Crystal & Theory & Remark & Hole barrier from the first layer into the second [eV] \\
\hline
In0.25Al0.75Sb/AlAs0.0625Sb0.9375 on Zn0.5Mg0.5Te(110) & ML-HSE06 + spin-orbit coupling & this method failed a lab check & 0.14 \\
Si0.75Ge0.25/Si0.4375Ge0.5625 on Si0.63Ge0.37(110) & ML-HSE06 + spin-orbit coupling & this method failed a lab check & -0.28 \\
Zn0.5Mg0.5Se/Al0.375Ga0.625As0.9375Sb0.0625 on Ge(110) & ML-HSE06 + spin-orbit coupling & this method failed a lab check & -1.36 \\
Al0.5625Ga0.4375As/GaAs on Ge(001) & ML-HSE06 + spin-orbit coupling & this method failed a lab check & -0.33 \\
In0.4375Ga0.5625As–In0.25Al0.25Ga0.5P heterointerface (substrate: GaAs(001)) & ML-HSE06 + spin-orbit coupling & this method failed a lab check & 0.69 \\
In0.625Al0.125Ga0.25P/In0.0625Ga0.9375As0.125Sb0.875 on GaSb(001) & ML-HSE06 + spin-orbit coupling & this method failed a lab check & -0.70 \\
Zn0.8125Cd0.1875S0.625Te0.375–In0.1875Al0.5Ga0.3125P heterointerface (substrate: InP(001)) & ML-HSE06 + spin-orbit coupling & this method failed a lab check & -0.04 \\
In0.3125Ga0.6875As–AlP0.625Sb0.375 heterointerface (substrate: GaAs(001)) & ML-HSE06 + spin-orbit coupling & this method failed a lab check & 0.17 \\
Al0.9375Ga0.0625P–AlAs0.3125P0.625Sb0.0625 heterointerface (substrate: InP(110)) & ML-HSE06 + spin-orbit coupling & this method failed a lab check & -0.25 \\
MgSe0.125Te0.875–Hg0.25Zn0.0625Cd0.6875Te heterointerface (substrate: CdTe(001)) & ML-HSE06 + spin-orbit coupling & this method failed a lab check & -0.78 \\
In0.3125Al0.6875As–AlP heterointerface (substrate: GaAs0.6875P0.3125(110)) & ML-HSE06 + spin-orbit coupling & this method failed a lab check & 0.88 \\
InP–Al0.5Ga0.5As heterointerface (substrate: GaAs(001)) & ML-HSE06 + spin-orbit coupling & this method failed a lab check & -0.02 \\
Al0.1875Ga0.8125N–In0.3125Al0.6875N heterointerface (substrate: Mg0.25Zn0.75O(10−10)) & ML-HSE06 + spin-orbit coupling & this method failed a lab check & 0.01 \\
Zn0.375Cd0.625Se/Al0.6875Ga0.3125As on Ge(110) & ML-HSE06 + spin-orbit coupling & this method failed a lab check & -0.39 \\
Zn0.25Cd0.75S0.5Te0.5–Al0.75Ga0.25As0.0625Sb0.9375 heterointerface (substrate: Ge(110)) & ML-HSE06 + spin-orbit coupling & this method failed a lab check & -1.04 \\
In0.25Al0.75P–Hg0.375Zn0.625S0.5Se0.5 heterointerface (substrate: Al0.9375Ga0.0625As(110)) & ML-HSE06 + spin-orbit coupling & this method failed a lab check & 0.08 \\